Surrogate-model predictions

1. Ccce AuSn4(110) on Cmcm NiB(010): ML-r2SCAN+rVV10 work of interfacial separation 1.9 J m-2
2. TiC(110) (rock salt structure)/Ce(111) interface: ML-r2SCAN+rVV10 (remark: this method has passed no lab check, and failed one on pairs that react) work of separation (WoS) 4.06 J m-2
3. LaSF(101) grown on SrHfO$_{3}$(010): ML-r2SCAN+rVV10 work of interfacial separation 1.32 J m-2
4. V(110) on B-ended ScB2(0001) (aluminium diboride structure): ML-r2SCAN+rVV10 (remark: this method has passed no lab check, and failed one on pairs that react) work of separation (WoS) 6.99 J m-2
5. ZrTe(10$\bar{1}$1) grown on PdCoO$_{2}$(01$\bar{1}$5): ML-r2SCAN+rVV10 work of interfacial separation 3.69 J m-2
6. Pnma SrGd2O4(001) on Pa-3 MgTe2(110): ML-r2SCAN+rVV10 work of interfacial separation 0.67 J m-2
7. GaSb(100) grown on YInO$_{3}$(10$\bar{1}$0): ML-r2SCAN+rVV10 work of interfacial separation 1.25 J m-2
8. CuAlSe$_{2}$(101) grown on Bi$_{2}$O$_{2}$Se(101): ML-r2SCAN+rVV10 work of interfacial separation 0.59 J m-2
9. Sm$_{2}$O$_{2}$Se(01$\bar{1}$1) grown on SrMoO$_{4}$(001): ML-r2SCAN+rVV10 work of interfacial separation 0.76 J m-2
10. YbHg(110) grown on Si$_{2}$N$_{2}$O(110): ML-r2SCAN+rVV10 (remark: this method failed a lab check: work of separation) work of interfacial separation 2.34 J m-2
11. Fm-3m Cu(100) on Pm-3m NbRh3(110): ML-r2SCAN+rVV10 work of interfacial separation 3.52 J m-2
12. Rb$_{2}$Se$_{3}$(010) grown on SiS$_{2}$(010): ML-r2SCAN+rVV10 work of interfacial separation 0.23 J m-2
13. Fm-3m CaS(100) on Immm LiC(101): ML-r2SCAN+rVV10 work of interfacial separation 0.64 J m-2
14. PtSi(210) (MnP structure)/Ag(001) interface: ML-r2SCAN+rVV10 (remark: this method has passed no lab check, and failed one on pairs that react) work of separation (WoS) 1.98 J m-2
15. Be(10$\bar{1}$0) grown on Rh$_{2}$P(110): ML-r2SCAN+rVV10 work of interfacial separation 3.39 J m-2
16. Y$_{2}$C(0001) grown on Fe(111): ML-r2SCAN+rVV10 work of interfacial separation 2.74 J m-2